ML estimates

Ba15Sr6Nb2Au (Cmc21) | ML-r2SCAN | cohesive energy Ec: 2.37 eV per atom
V2O2BrF (I4/m) | ML-r2SCAN+U | maximum atomic magnetic moment μ_max: 1.49 Bohr magnetons
rhombohedral nickel subsulfide (01-12) contact on orthorhombic bismuth sulfide (100) | ML-r2SCAN+rVV10 with HSE06 band edges (remark: this method failed a lab check) | Schottky barrier height for holes: 1.70 eV
ThBiSe (I4/mmm) | ML-r2SCAN+rVV10 | minimum reflectance of the dip: 31.0 %
BaSrMgTe3 (Cmcm) | ML-r2SCAN + SOC | band gap Eg including spin-orbit coupling (r2SCAN): 1.76 eV
NOF3 (nitrogen oxide trifluoride) (Cmcm) | ML-r2SCAN+rVV10 | predicted band-gap deformation potential dE_g/d ln V: 0.02 eV
AcU2O6 (Imma) | ML-r2SCAN+U | maximum spin moment within an atomic sphere: 1.61 Bohr magnetons
Pd3ScS4 (Pm-3n) | ML-r2SCAN | vF,rms: 2.93 ×10⁵ m/s